Estimated by a model fitted to DFT

[ML-HSE06 hybrid DFT] theta-Al₂O₃ in C2/m, Hf–Cl complex (Hf_Al–Cl_O) (remark: shallow levels aren't counted): trap depth E_c − E_t (+1/+2) = 1.86 eV
[surrogate HSE06 hybrid DFT] zinc-blende SiC, O–Cl complex (O_C–Cl_C): binding energy for Cl_C (q = +1) + O_C (q = +2) → (Cl_C-O_C) (q = +3) (energy released on pairing) = 0.15 eV
[surrogate HSE06 hybrid DFT] orthorhombic HfO₂ in Pca2₁, vacancy–In complex (V_O–In_Hf): binding energy for In_Hf (q = -1) + V_O (q = +2) → (In_Hf-V_O) (q = +1) (energy released on pairing) = 0.93 eV
[ML-predicted HSE06 hybrid DFT] Si, vanadium interstitial defect paired with substitutional As: binding energy for As_Si (q = +1) + vanadiumᵢ (q = +1) → (As_Si-vanadiumᵢ) (q = +2) (energy released on pairing) = -0.27 eV
[ML-HSE06 hybrid DFT] cubic Y2O3 in Ia-3, N on O's site next to interstitial Mn (remark: shallow levels aren't counted): trap level E_t − E_v (+2/+3) = 1.39 eV
[estimated HSE06 hybrid DFT] trigonal SiO₂ in P3₂21, interstitial Br (Brᵢ) diffusion, α-quartz, triply positive: migration barrier = 0.84 eV
[estimated HSE06 hybrid DFT] MgO, Zr–Ag complex (Zr_Mg–Ag_Mg) (remark: shallow levels aren't counted): trap level E_t − E_v (+1/+2) = 1.45 eV
[ML-HSE06 hybrid DFT] GaN, Ga–O complex (Gaᵢ–O_N) (remark: shallow levels aren't counted): trap level E_t − E_v (+1/+2) = 2.5 eV